Estimates for ideal, clean interfaces

[ML-r2SCAN+rVV10] Cmmm Ta5B6(010) on Pnma Sr2Ge(100) (remark: this method failed a lab check: work of separation): work of separation W_sep = 1.7 J m⁻²
[ML-r2SCAN+rVV10] MoSi2(001)/TlBr(100) (remark: this method failed a lab check: work of separation): work of separation W_sep = 0.5 J m⁻²
[ML-r2SCAN+rVV10] ZnSiN2(100)/Cu3AsS4(110): work of separation W_sep = 1 J m⁻²
[ML-r2SCAN+rVV10] F-43m InP(110) on R-3m BaSiF6(11-20): work of separation W_sep = 0.2 J m⁻²